Surrogate-model predictions

Cu$_{2}$HgSiSe$_{4}$(010) (Pmn2$_{1}$)/SrTiN$_{2}$(001) (P4/nmm) | ML-predicted r²SCAN+rVV10 | work of separation (WoS): 0.6 J/m²
Ti$_{5}$Al$_{2}$C$_{3}$(0001) (R$\bar{3}$m)/GeTe(111) (Fm$\bar{3}$m) | ML-predicted r²SCAN+rVV10 (remark: this method failed a lab check: work of separation) | work of separation (WoS): 3 J/m²
Pt$_{2}$Si(100) (I4/mmm)/ZnAs$_{2}$(010) (P2$_{1}$/c) | ML-predicted r²SCAN+rVV10 (remark: this method failed a lab check: work of separation) | work of separation (WoS): 1 J/m²
P6/mmm YB2(11-20) on C2/m Hf2Te(001) | ML-predicted r²SCAN+rVV10 | work of separation (WoS): 1.8 J/m²
Cr$_{5}$B$_{3}$(101) (I4/mcm)/LiBr(110) (Fm$\bar{3}$m) | ML-predicted r²SCAN+rVV10 (remark: this method failed a lab check: work of separation) | work of separation (WoS): 0.8 J/m²
NbAu$_{2}$(11$\bar{2}$0) (P6/mmm)/Co$_{2}$MnAl(100) (Fm$\bar{3}$m) | ML-predicted r²SCAN+rVV10 | work of separation (WoS): 4 J/m²
CrB(021) (Cmcm)/LaMg$_{2}$(110) (Fd$\bar{3}$m) | ML-predicted r²SCAN+rVV10 | work of separation (WoS): 3.9 J/m²
LaZn$_{5}$(0001) (P6/mmm)/Ag(111) (Fm$\bar{3}$m) | ML-predicted r²SCAN+rVV10 | work of separation (WoS): 2.2 J/m²
MnGa(001) (P4/mmm)/SnF$_{3}$(100) (Fm$\bar{3}$m) | ML-predicted r²SCAN+rVV10 (remark: this method failed a lab check: work of separation) | work of separation (WoS): 1.7 J/m²
Hf$_{3}$AlN(001) (Cmcm)/Co(111) (Fm$\bar{3}$m) | ML-predicted r²SCAN+rVV10 | work of separation (WoS): 3.9 J/m²
DyH$_{2}$(110) (Fm$\bar{3}$m)/LuIr$_{2}$(110) (Fd$\bar{3}$m) | ML-predicted r²SCAN+rVV10 | work of separation (WoS): 3.1 J/m²
BaMg$_{2}$Bi$_{2}$(10$\bar{1}$1) (P$\bar{3}$m1)/ZnO$_{2}$H$_{2}$(001) (P2$_{1}$2$_{1}$2$_{1}$) | ML-predicted r²SCAN+rVV10 | work of separation (WoS): 1.1 J/m²
NaErS$_{2}$(0001) (R$\bar{3}$m)/TiO$_{2}$(110) (P4$_{2}$/mnm) | ML-predicted r²SCAN+rVV10 | work of separation (WoS): 0.5 J/m²
As(0001) (R$\bar{3}$m)/PdGe(111) (Pnma) | ML-predicted r²SCAN+rVV10 | work of separation (WoS): 1.1 J/m²
TaB(111) (Cmcm)/TmAu(110) (Pm$\bar{3}$m) | ML-predicted r²SCAN+rVV10 | work of separation (WoS): 3.1 J/m²
Ta$_{2}$AlC(0001) (P6$_{3}$/mmc)/SrMg$_{2}$As$_{2}$(0001) (P$\bar{3}$m1) | ML-predicted r²SCAN+rVV10 (remark: this method failed a lab check: work of separation) | work of separation (WoS): 2.1 J/m²
interface between Cr(110) and MoB$_{2}$(10$\bar{1}$4) (rhombohedral MoB$_{2}$ structure) | ML-predicted r²SCAN+rVV10 (remark: this method has passed no lab check, and failed one on pairs that react) | interfacial cleavage energy: 4.4 J/m²
Pt(110) (Fm$\bar{3}$m)/Hf$_{3}$Ge$_{2}$(100) (P4/mbm) | ML-predicted r²SCAN+rVV10 | work of separation (WoS): 5.9 J/m²
Ta$_{2}$C(0001) (P$\bar{3}$m1)/Al(111) (Fm$\bar{3}$m) | ML-predicted r²SCAN+rVV10 | work of separation (WoS): 4 J/m²
YGa$_{2}$(11$\bar{2}$0) (P6/mmm)/RbNdS$_{2}$(0001) (R$\bar{3}$m) | ML-predicted r²SCAN+rVV10 (remark: this method failed a lab check: work of separation) | work of separation (WoS): 0.5 J/m²
PdSb$_{2}$(111) (Pa$\bar{3}$)/Ti$_{2}$AlC(0001) (P6$_{3}$/mmc) | ML-predicted r²SCAN+rVV10 | work of separation (WoS): 3.4 J/m²
Al(111) (Fm$\bar{3}$m)/LaB$_{6}$(111) (Pm$\bar{3}$m) | ML-predicted r²SCAN+rVV10 | work of separation (WoS): 1.3 J/m²
Ti$_{2}$C(100) (Fd$\bar{3}$m)/Ba$_{2}$CaWO$_{6}$(001) (I4/m) | ML-predicted r²SCAN+rVV10 (remark: this method failed a lab check: work of separation) | work of separation (WoS): 3 J/m²
Pbcn Mo2C(010) on Fd-3m HfMo2(111) | ML-predicted r²SCAN+rVV10 | work of separation (WoS): 5.3 J/m²